Approximate values from a learned model for real and hypothetical materials:

We ran ML-DFT (r2SCAN) on a Pd₃P/4H-SiC(0001̄) Schottky junction and found that its γ_int is 1.10 J/m^2.

We ran ML-DFT (r2SCAN) on VNi2 on GaAs(001) and found that its γ_int is 1.00 J/m^2.

We ran ML-DFT (r2SCAN) on a PdSn₄/CdSe(0001̄) Schottky junction and found that its γ_int is 0.42 J/m^2.

We ran ML-DFT (r2SCAN) on an ErSb/ZnSe(001) Schottky junction and found that its γ_int is -0.53 J/m^2.

We ran ML-DFT (r2SCAN) on Fe on ZnO(000-1) and found that its γ_int is 3.11 J/m^2.

We ran ML-DFT (r2SCAN) on a WC/CdZnTe₂(110) Schottky junction and found that its γ_int is 2.62 J/m^2.

We ran ML-DFT (r2SCAN) on a TaSi₂/4H-SiC(0001) Schottky junction and found that its γ_int is 2.58 J/m^2.

We ran ML-DFT (r2SCAN) on ErPt2 on diamond(001) and found that its γ_int is 4.27 J/m^2.

When CoAs on AlGaSb2(110) is calculated with ML-DFT (r2SCAN), the γ_int is 0.79 J/m^2.

We ran ML-DFT (r2SCAN) on an YAs/InAlP₂(110) Schottky junction and found that its γ_int is 0.38 J/m^2.

We ran ML-DFT (r2SCAN) on a MgPd/AlGaN₂(0001̄) Schottky junction and found that its γ_int is 1.77 J/m^2.

We ran ML-DFT (r2SCAN) on a Pt₂Ga₃/AlSb(110) Schottky junction and found that its γ_int is 0.37 J/m^2.

We ran ML-DFT (r2SCAN) on IrGa on BAs(001) and found that its γ_int is 0.70 J/m^2.

When V3Pt on CdTe(110) is calculated with ML-DFT (r2SCAN), the γ_int is 1.35 J/m^2.

We ran ML-DFT (r2SCAN) on CaGe on BeTe(110) and found that its γ_int is -0.89 J/m^2.

We ran ML-DFT (r2SCAN) on MoAl5 on 6H-SiC(0001) and found that its γ_int is 1.74 J/m^2.

We ran ML-DFT (r2SCAN) on a VPt₃/InAlAs₂(001) Schottky junction and found that its γ_int is 0.37 J/m^2.

When a Ni/Ga₂AsP(001) Schottky junction is calculated with ML-DFT (r2SCAN), the γ_int is 0.51 J/m^2.

When a VSb₂/diamond(111) Schottky junction is calculated with ML-DFT (r2SCAN), the γ_int is 3.47 J/m^2.

When a PdTe₂/Ge(110) Schottky junction is calculated with ML-DFT (r2SCAN), the γ_int is 0.56 J/m^2.

We ran ML-DFT (r2SCAN) on ZrW2 on β-Ga2O3(-201) and found that its γ_int is -2.81 J/m^2.

We ran ML-DFT (r2SCAN) on an Y₃Au₂/AlGaN₂(0001) Schottky junction and found that its γ_int is 0.04 J/m^2.

When a V₃Ge/BeTe(001) Schottky junction is calculated with ML-DFT (r2SCAN), the γ_int is 1.30 J/m^2.

We ran ML-DFT (r2SCAN) on LaGe on GaP(001) and found that its γ_int is -0.39 J/m^2.

When a TiN/Si(001) Schottky junction, with segregated S is calculated with ML-DFT (r2SCAN), the γ_int is 1.65 J/m^2.

When ScCu2Ga on Si(110) is calculated with ML-DFT (r2SCAN), the γ_int is 0.35 J/m^2.

We ran ML-DFT (r2SCAN) on a Ru₂P/Ge(001) Schottky junction and found that its γ_int is 0.80 J/m^2.

We ran ML-DFT (r2SCAN) on Co2Si on Si(110), with segregated Y and found that its γ_int is 0.10 J/m^2.

We ran ML-DFT (r2SCAN) on TaMoN on 6H-SiC(0001) and found that its γ_int is 0.31 J/m^2.

We ran ML-DFT (r2SCAN) on a ZrSi₂/InAlAs₂(001) Schottky junction and found that its γ_int is -0.02 J/m^2.

When a ZrBi/Si(110) Schottky junction, with segregated Sc is calculated with ML-DFT (r2SCAN), the γ_int is 0.03 J/m^2.

We ran ML-DFT (r2SCAN) on a TiC/BP(001) Schottky junction and found that its γ_int is 1.05 J/m^2.